Neural-network predictions (not simulated directly):

[ML-DFT-r2SCAN] Y₂CoIrAl₂N₂ (P4̄m2, No. 115): spin polarisation of current = 4 %
[ML-r²SCAN+U+rVV10] silver lead manganese bromide Ag₂PbMnBr₈ (P2/m, No. 10): spin polarisation of current = 68 %
[ML-DFT-r2SCAN] gadolinium chromium boride Gd₂Cr₇B₃ (P6/mmm, No. 191): spin polarisation of current = -6 %
[ML-r²SCAN+U] Sr2CoPtO6 (P-1): spin polarisation of current = -98 %
[ML-DFT-r2SCAN] Au-Fe-Ga compound AuFe₄Ga (F4̄3m, No. 216): spin polarisation of current = 72 %
[ML-DFT-r2SCAN] Cu-Pd-Ir compound CuPd₄Ir (P4/mmm, No. 123): spin polarisation of current = 6 %
[ML-DFT-r2SCAN] Hf-Ni-Bi compound Hf₂NiBi (P2₁/m, No. 11): spin polarisation of current = 13 %
[ML-DFT-r2SCAN] Mn-Pt-Au compound Mn₃Pt₃Au₂ (C2/m, No. 12): spin polarisation of current = 33 %
[ML-DFT-r2SCAN] cobalt silicide Co₂₅Si₄ (I4̄3m, No. 217): spin polarisation of current = 84 %
[ML-DFT-r2SCAN] chromium vanadium selenide CrV₄Se₈ (F4̄3m, No. 216): spin polarisation of current = 95 %
[ML-DFT-r2SCAN] Cr-Re-Cu compound Cr₄ReCu (P4/mmm, No. 123): spin polarisation of current = 8 %
[ML-DFT-r2SCAN] RhRu7 (Fm-3m): spin polarisation of current = -5 %